{"compound": "Na₂KCaF₅", "space_group": "P4/mmm", "method": "ML-HSE06", "estimated band gap [eV]": 8.19}
{"compound": "Ti₅V₂C₃", "space_group": "R-3m", "method": "ML-HSE06", "estimated band gap [eV]": 0.00}